Estimates for ideal, clean interfaces

ML-estimated r²SCAN+rVV10 gives orthorhombic RbO(011) with a W(100) (Im-3m) overlayer (remark: this method failed a lab check: work of separation) a work per unit area to separate the interface into two free surfaces of 0.46 J m⁻². ML-estimated r²SCAN+rVV10 gives I4/mcm Co2B(211) on Pnma Cr3C2(101) a work per unit area to separate the interface into two free surfaces of 4.42 J m⁻². ML-estimated r²SCAN+rVV10 gives cubic PbS(110) with a rhombohedral RbTbS2(10-14) overlayer a work per unit area to separate the interface into two free surfaces of 0.52 J m⁻². ML-estimated r²SCAN+rVV10 gives cubic NbFeSb(110) with a tetragonal Hf3Ge2(110) overlayer (remark: this method failed a lab check: work of separation) a work per unit area to separate the interface into two free surfaces of 3.47 J m⁻². ML-estimated r²SCAN+rVV10 predicts that cubic LuRh2(100) with a cubic ZrB12(100) overlayer has a work per unit area to separate the interface into two free surfaces of 4.47 J m⁻². ML-estimated r²SCAN+rVV10 predicts that Fm-3m Cu(110) on P-3m1 MgBe2N2(0001) (remark: this method failed a lab check: work of separation) has a work per unit area to separate the interface into two free surfaces of 1.47 J m⁻². ML-estimated r²SCAN+rVV10 predicts that SnSe(010) (Cmcm) with a cubic NbO(100) overlayer (remark: this method failed a lab check: work of separation) has a work per unit area to separate the interface into two free surfaces of 1.65 J m⁻². ML-estimated r²SCAN+rVV10 gives orthorhombic BaCl2(100) with a cubic RbBr(110) overlayer a work per unit area to separate the interface into two free surfaces of 0.32 J m⁻². ML-estimated r²SCAN+rVV10 predicts that trigonal MgCl2(0001) with a hexagonal TiB2(0001) overlayer (remark: this method failed a lab check: work of separation) has a work per unit area to separate the interface into two free surfaces of 0.35 J m⁻². ML-estimated r²SCAN+rVV10 gives C2/m NbTe2(20-1) on P-3m1 SrZn2P2(0001) (remark: this method failed a lab check: work of separation) a work per unit area to separate the interface into two free surfaces of 0.43 J m⁻². ML-estimated r²SCAN+rVV10 predicts that hexagonal MoC(11-20) with a rhombohedral Bi(01-12) overlayer has a work per unit area to separate the interface into two free surfaces of 1.98 J m⁻². ML-estimated r²SCAN+rVV10 predicts that orthorhombic ZrGeTe4(010) with an orthorhombic RuB2(100) overlayer (remark: this method failed a lab check: work of separation) has a work per unit area to separate the interface into two free surfaces of 0.98 J m⁻². ML-estimated r²SCAN+rVV10 predicts that orthorhombic Pd2B(110) with a hexagonal Ti3Se4(10-10) overlayer has a work per unit area to separate the interface into two free surfaces of 1.74 J m⁻². ML-estimated r²SCAN+rVV10 predicts that Fm-3m LiI(110) on I4/mmm Na2HgO2(110) has a work per unit area to separate the interface into two free surfaces of 0.42 J m⁻². ML-estimated r²SCAN+rVV10 gives hexagonal Ti(0001) with an orthorhombic WP2(010) overlayer a work per unit area to separate the interface into two free surfaces of 4.5 J m⁻². ML-estimated r²SCAN+rVV10 predicts that the CuAu(101)/molybdenum disilicide-structured MoSi2(101) interface (remark: this method has passed no lab check, and failed one on pairs that react) has a reversible work per unit area to separate the interface into two free surfaces of 2.94 J m⁻². ML-estimated r²SCAN+rVV10 predicts that tetragonal ScVO4(101) with a trigonal PtSe2(0001) overlayer (remark: this method failed a lab check: work of separation) has a work per unit area to separate the interface into two free surfaces of 0.39 J m⁻². ML-estimated r²SCAN+rVV10 predicts that Fm-3m AcH2(111) on R-3 La4Ti3O12(0001) (remark: this method failed a lab check: work of separation) has a work per unit area to separate the interface into two free surfaces of 0.79 J m⁻². ML-estimated r²SCAN+rVV10 predicts that tetragonal CoPt(001) with a cubic ZrB12(100) overlayer has a work per unit area to separate the interface into two free surfaces of 4.98 J m⁻². ML-estimated r²SCAN+rVV10 predicts that P42/mnm IrO2(101) on P4/nmm BaHBr(001) (remark: this method failed a lab check: work of separation) has a work per unit area to separate the interface into two free surfaces of 1.12 J m⁻². ML-estimated r²SCAN+rVV10 gives P63/mmc Ru2B3(10-12) on I4/mmm WSi2(001) a work per unit area to separate the interface into two free surfaces of 3.84 J m⁻². ML-estimated r²SCAN+rVV10 gives tetragonal LaOF(001) with a cubic Cu(100) overlayer (remark: this method failed a lab check: work of separation) a work per unit area to separate the interface into two free surfaces of 0.76 J m⁻². ML-estimated r²SCAN+rVV10 gives tetragonal ZnF2(100) with a cubic Rh(100) overlayer (remark: this method failed a lab check: work of separation) a work per unit area to separate the interface into two free surfaces of 0.75 J m⁻². ML-estimated r²SCAN+rVV10 predicts that hexagonal Sr(0001) with a cubic VTc(110) overlayer has a work per unit area to separate the interface into two free surfaces of 2.21 J m⁻².